Machine-learning estimates, not calculations

When P-62m TaN(10-11) on Pnma BaCO3(101) is calculated with ML-r2SCAN+rVV10 (remark: this method failed a lab check: work of separation), the W_sep is 1.29 J/m2.
When Cmcm NiB(110) on C2/m Ga2O3(100) is calculated with ML-r2SCAN+rVV10 (remark: this method failed a lab check: work of separation), the W_sep is 1.06 J/m2.
We ran ML-r2SCAN+rVV10 on Fm-3m NbN (100)/R-3c Zr3O (10-11) and found that its W_sep is 2.73 J/m2.
We ran ML-r2SCAN+rVV10 on Fm-3m Rh (100)/I4/mcm V5Si3 (110) and found that its W_sep is 5.75 J/m2.
We ran ML-r2SCAN+rVV10 on Rh(001) on VSi-ended V3Si(001) (A15 structure) (remark: this method has passed no lab check, and failed one on pairs that react) and found that its W_sep is 5.82 J/m2.
When Fm-3m Co2FeAl (110)/P2_1/m TaSe3 (001) is calculated with ML-r2SCAN+rVV10, the W_sep is 1.76 J/m2.
We ran ML-r2SCAN+rVV10 on P4/nmm TaMoN (001)/P-3m1 Sb2Te (0001) and found that its W_sep is 0.84 J/m2.
When P63/mmc Lu(10-10) on Fm-3m LiF(100) is calculated with ML-r2SCAN+rVV10 (remark: this method failed a lab check: work of separation), the W_sep is 0.72 J/m2.
When Fm-3m Al(100) on P6/mmm LaGa2(0001) is calculated with ML-r2SCAN+rVV10, the W_sep is 2.16 J/m2.
We ran ML-r2SCAN+rVV10 on P6_3/mmc Ti2AlC (0001)/Fm-3m ThO2 (110) (remark: this method failed a lab check: work of separation) and found that its W_sep is 1.64 J/m2.
When R32 Ni3S2(10-11) on Pnma ZrPtGe(100) is calculated with ML-r2SCAN+rVV10, the W_sep is 3.51 J/m2.
We ran ML-r2SCAN+rVV10 on Pm-3m HfRu (100)/Pnma Bi2S3 (100) (remark: this method failed a lab check: work of separation) and found that its W_sep is 2.93 J/m2.